Estimates, from a fitted model

entry: Tl₃InGaSbS₇ | ML-estimated heat of formation | -0.46 eV atom⁻¹
entry: Ge₂Mo₃N₂O₁₀ | ML-estimated heat of formation | -1.57 eV atom⁻¹
entry: Ca₂CoSO₆ (I4/m, no. 87) | ML-estimated heat of formation | -2.41 eV atom⁻¹
entry: SbBrO | ML-estimated heat of formation | -1.13 eV atom⁻¹